crystal; space group; case; method; remark; result
ZnS (zinc(II) sulfide); No. 186; native sulfur interstitial (S_i); ML-HSE; further charges may be stable; (+1/0) donor level above the valence band 0.59 eV
(010) B33 ZrPd surface; -; -; ML-r2SCAN+rVV10; -; electron work function 3.92 eV
(001) Cs2K2GeO4 surface; No. 2; from the bulk band edges; ML-HSE; -; ionization potential 3.21 eV
V10Co; No. 12; -; ML-r²SCAN; -; plasma frequency 4.60 eV
PdTe (palladium monotelluride); No. 194; neutral palladium vacancy (V_Pd), Pd-rich; ML-r²SCAN; -; formation enthalpy 0.57 eV
Cu3GeTe; P1; -; ML-r2SCAN+rVV10; -; formation energy from the elements 0.02 eV per atom
Sr24Hf5ZrO36; No. 147; -; ML-r²SCAN; -; bulk modulus K 96 GPa
MnScBe4; No. 216; -; ML-r²SCAN; -; G-modulus 100 GPa
(10-10) Tb12Dy12Re10C15N15 surface; No. 189; -; ML-r²SCAN; -; surface formation energy 1.83 J m-2
(114) Na2SrTa2O7 surface; No. 2; -; ML-r²SCAN; -; ionization potential 5.49 eV
AuPCl4; No. 14; -; ML-r2SCAN+rVV10; -; bulk modulus K 10.7 GPa
PCoSe; No. 198; -; ML-r²SCAN; -; electron effective mass 2.57 m₀
(010) GaTiTaO6 surface; No. 33; -; ML-r²SCAN; -; surface formation energy 1.25 J m-2
(011) YCuIr surface; No. 74; -; ML-r²SCAN; -; electron work function 3.00 eV
TaPtSi; Pnma; (001) surface; ML-RPBE; -; ΔE_N (RPBE) -1.42 eV
Ca2BAsN4; No. 82; -; ML-r²SCAN; without LO-TO splitting; highest optical phonon frequency at Γ 1011 cm⁻¹
ordered GaAs0.5P0.5; No. 115; titanium at the gallium position (Ti_Ga), in the growth that favours it most; ML-r2SCAN with HSE06 band edges; further charges may be stable; formation energy for EF in the middle of the band gap 1.97 eV
TcAu2; No. 12; -; ML-r²SCAN; -; G-modulus 45.6 GPa
TaSn2/GaAs(110) contact; -; -; ML-r2SCAN with HSE06 band edges; this method failed a lab check; Schottky barrier height for electrons 0.76 eV
Fe11CoGe4B3; No. 47; -; ML-r²SCAN; -; bulk modulus K 164 GPa
Zr2Rh/GaN(0001) contact; -; -; ML-r²SCAN; -; interfacial energy -1.30 J m-2
SrTiO3 (strontium titanium oxide); No. 221; migration of the strontium interstitial, ion charge: 2, path: the easiest; ML-r2SCAN on a learned potential's paths; -; migration barrier Em 1.20 eV
(100) Sr3AlN3 surface; No. 14; -; ML-r2SCAN+rVV10; -; surface formation energy 0.93 J m-2
interface between Ta3W and a-HfO2; -; -; ML-r²SCAN; "a learned potential made the glass; this method failed a lab check"; metal gate effective work function 3.75 eV
Ni2O3(OH); No. 26; -; ML-r2SCAN+U; -; formation energy from the elements -1.01 eV per atom
2H-silver aluminium oxide; -; -; ML-r²SCAN; -; isotope-pure κph at room temperature, averaged over directions (BTE, r2SCAN) 46 W/(m K)
In0.375Al0.625As/Zn0.3125Cd0.625Mg0.0625S0.6875Se0.3125 on GaAs(001); -; -; ML-HSE06 + SOC; this method failed a lab check; conduction band step from the first layer to the second layer -0.71 eV
RuAl/AlN(0001) contact; -; -; ML-r²SCAN; -; interfacial energy 2.54 J m-2
Co3Sn2; No. 62; -; ML-GGA-PBEsol; -; electron-phonon resistivity at 300 K 54 μΩ·cm
Ru3S; Pnma; (010) surface; ML-r²SCAN; -; electron work function 4.71 eV
Sr18Co12O35; No. 1; -; ML-r2SCAN+U and HSE06; -; static k value 16.4
amorphous 26.6Ta2O5–32.9TiO2–27.8ZrO2–12.7SiO2 (mol%); -; -; ML-r2SCAN+rVV10; a learned potential made the glass; mass density 5.87 g/cm^3